Please note that all values here are machine-learned estimates of the indicated method's results, not actual calculations or measurements. Some random noise has been added.

This section concerns a complex of arsenic replacing oxygen and chromium replacing beryllium (AsO–CrBe) in wurtzite beryllia (P63mc, hexagonal), whose binding energy (positive if they attract) (between neutral defects) in ML-predicted DFT-HSE06 is 6.58 eV.
Modelling P on Si's site next to interstitial Zn in zinc-blende SiGe (F-43m, an ordered alloy) with ML-predicted DFT-HSE06, one finds that the pair binding energy for neutral pair from neutral constituents (energy released on pairing) is 0.5 eV.
Evaluating the interstitial detachment energy (cost of moving the added interstitial far from the cluster, all species neutral) for interstitial Ta trapped by a complex of one vacancy and one Sb on adjoining lattice sites in diamond cubic Si (Fd-3m, no. 227) with ML-predicted DFT-HSE06 gives 3.04 eV.
The ML-predicted DFT-HSE06 number for the association energy (neutral pair from neutral constituents, energy cost of separating the pair) of Sc on Ge's site next to interstitial vanadium in zinc-blende SiGe (F-43m, an ordered alloy) is 2.08 eV.
The ML-predicted r2SCAN+rVV10 data give the work of separation for a film of V(110) on lithium niobate-type LiTaO3(10-10) with an amount of Mn equivalent to 0.59 ML at the interface (remark: this method failed a lab check: a work of adhesion's change between two substrates) as 1.9 J m⁻².
For a system consisting of substitutional Zn located at the Si(001)/NbCo2Ga (relaxed from COD 1524143) boundary (remark: an idealized interface), the ML-predicted DFT-r2SCAN interfacial dopant segregation energy is -3.5 eV.
In ML-predicted DFT-r2SCAN, the impurity-modified work of separation associated with the Nb(110)/rock salt-type TiN(001) junction incorporating an amount of H equivalent to 1/4 ML (remark: not checked against measurements) is 2.1 J m⁻².
In the ML-predicted r2SCAN+rVV10 description of Ag(111) on HfO2(111) (baddeleyite type) with C at a coverage of 0.71 ML where the two meet (remark: this method failed a lab check: a work of adhesion's change between two substrates), the work of separation is 0.6 J m⁻².
According to ML-predicted DFT-r2SCAN, the segregation energy for an interface between Pt and Si(111) containing interstitial O (remark: an idealized interface) equals about -0.7 eV.
Our ML-predicted DFT-HSE06 estimate of the binding energy (positive if they attract) (between neutral defects) for the cadmium-hydrogen pair (Cd_Ge–H_Ge) in germanium is 1.7 eV.
